Estimated by a model fitted to DFT

Within surrogate r2SCAN+rVV10, the Cmcm FeAl$_6$ (001)/P6$_3$/mmc Ta$_2$AlC (0001) interface is found to have a work of separation of 4.27 J/m².
Within surrogate r2SCAN+rVV10, the P2$_1$/m PbTi$_3$O$_7$ (001)/P2/c LuTaO$_4$ (010) interface is found to have a work of separation of 1.21 J/m².
Within surrogate r2SCAN+rVV10, C2/m Pt3Si(11-1) on Pm-3m BaMoO3(110) is found to have a work of separation of 1.76 J/m².
I4/mmm ZrH2(101) on P42/mnm GeO2(110) was studied in surrogate r2SCAN+rVV10 (remark: this method failed a lab check: work of separation), where its work of separation equals 2.01 J/m².
the P6/mmm YCu$_5$ (10$\bar{1}$0)/P6/mmm YB$_2$ (10$\bar{1}$0) interface was studied in surrogate r2SCAN+rVV10, where its work of separation equals 4.23 J/m².
Within surrogate r2SCAN+rVV10, the P$\bar{3}$1m Ta$_2$N (11$\bar{2}$$\bar{1}$)/P4$_2$/nmc HfO$_2$ (001) interface (remark: this method failed a lab check: work of separation) is found to have a work of separation of 1.98 J/m².
Within surrogate r2SCAN+rVV10, the Pm$\bar{3}$m FeRh (100)/P6/mmm VB$_2$ (10$\bar{1}$2) interface is found to have a work of separation of 5.28 J/m².
the P$\bar{3}$m1 SiTe$_2$ (0001)/Fd$\bar{3}$m Si (110) interface was studied in surrogate r2SCAN+rVV10 (remark: this method failed a lab check: work of separation), where its work of separation equals 1.04 J/m².
the Fd$\bar{3}$m Mg$_2$GeO$_4$ (110)/C2/c LiTa$_3$O$_8$ (110) interface was studied in surrogate r2SCAN+rVV10, where its work of separation equals 0.89 J/m².
Cmcm NbB(010) on Pbam Ti9Se2(010) was studied in surrogate r2SCAN+rVV10, where its work of separation equals 3.24 J/m².
the Pm$\bar{3}$m HoHg (111)/Pm$\bar{3}$m HoMg (100) interface was studied in surrogate r2SCAN+rVV10, where its work of separation equals 2.32 J/m².
Within surrogate r2SCAN+rVV10, Cmcm LaRh(010) on Fm-3m LiI(100) (remark: this method failed a lab check: work of separation) is found to have a work of separation of 0.43 J/m².
the Pmn2$_1$ AgCd$_2$GaS$_4$ (100)/Fm$\bar{3}$m Na$_2$Se (110) interface was studied in surrogate r2SCAN+rVV10, where its work of separation equals 0.58 J/m².
the Pnma Co$_2$Si (001)/P3$_1$21 GeO$_2$ (10$\bar{1}$0) interface was studied in surrogate r2SCAN+rVV10 (remark: this method failed a lab check: work of separation), where its work of separation equals 2.72 J/m².
the Pm$\bar{3}$m LaPb$_3$ (110)/P6$_3$/mmc V$_2$AlC (0001) interface was studied in surrogate r2SCAN+rVV10, where its work of separation equals 2.8 J/m².
the P2$_1$3 PdGa (100)/I4$_1$/amd MoB (001) interface was studied in surrogate r2SCAN+rVV10, where its work of separation equals 3 J/m².
the R$\bar{3}$c LaCuO$_3$ (11$\bar{2}$0)/I4/mmm NbGa$_3$ (112) interface was studied in surrogate r2SCAN+rVV10, where its work of separation equals 2.73 J/m².
Within surrogate r2SCAN+rVV10, the Fm$\bar{3}$m KF (100)/C2/m In$_2$Ge$_2$O$_7$ (010) interface is found to have a work of separation of 0.75 J/m².
the P4$_2$/nmc HfO$_2$ (100)/P3$_1$21 Se (10$\bar{1}$0) interface was studied in surrogate r2SCAN+rVV10, where its work of separation equals 0.44 J/m².
the P4/nmm Ba$_2$OTe (001)/P4$_2$/nmc ZrO$_2$ (001) interface was studied in surrogate r2SCAN+rVV10, where its work of separation equals 0.67 J/m².
Within surrogate r2SCAN+rVV10, the P2$_1$/m V$_2$O$_5$ (001)/R$\bar{3}$m Sb$_2$Te$_2$Se (0001) interface is found to have a work of separation of 0.31 J/m².
the P6$_3$/mmc TiSe (10$\bar{1}$0)/P4/mmm BaNb$_7$O$_9$ (001) interface was studied in surrogate r2SCAN+rVV10, where its work of separation equals 0.61 J/m².
Within surrogate r2SCAN+rVV10, the P6$_3$/mcm Sc$_5$Si$_3$ (0001)/Fm$\bar{3}$m Co$_2$FeAl (111) interface is found to have a work of separation of 3.92 J/m².
Within surrogate r2SCAN+rVV10, the P6/mmm YB$_2$ (10$\bar{1}$0)/Cmcm YSi (001) interface is found to have a work of separation of 3.29 J/m².
the Im$\bar{3}$m Li (110)/I$\bar{4}$2d CuGaSe$_2$ (110) interface was studied in surrogate r2SCAN+rVV10 (remark: this method failed a lab check: work of separation), where its work of separation equals 1.55 J/m².
Within surrogate r2SCAN+rVV10, the Pm$\bar{3}$m BaSnO$_3$ (100)/R$\bar{3}$m KYS$_2$ (10$\bar{1}$4) interface is found to have a work of separation of 2.09 J/m².
Sb(0001) on KCl(110) (rock salt structure) was studied in surrogate r2SCAN+rVV10 (remark: this method failed a lab check: a work of adhesion's change between two substrates), where its work of separation equals 0.21 J/m².
Within surrogate r2SCAN+rVV10, the P$\bar{6}$m2 ZrTe (11$\bar{2}$0)/Pnma Ca$_2$GeO$_4$ (100) interface (remark: this method failed a lab check: work of separation) is found to have a work of separation of 0.89 J/m².
Within surrogate r2SCAN+rVV10, Fm-3m TiN(100) on Fm-3m LaMg3(110) is found to have a work of separation of 1.63 J/m².
Within surrogate r2SCAN+rVV10, Fm-3m LiBr(100) on Cm InGa3N4(010) [wurtzite (11-20)] is found to have a work of separation of 1.24 J/m².
the F$\bar{4}$3m NiMnSb (111)/I$\bar{4}$2m Cu$_2$HgSiTe$_4$ (110) interface was studied in surrogate r2SCAN+rVV10 (remark: this method failed a lab check: work of separation), where its work of separation equals 1.85 J/m².
Within surrogate r2SCAN+rVV10, the I4/mcm Ni$_2$B (101)/P6$_3$/mmc RhTe (10$\bar{1}$1) interface is found to have a work of separation of 3.02 J/m².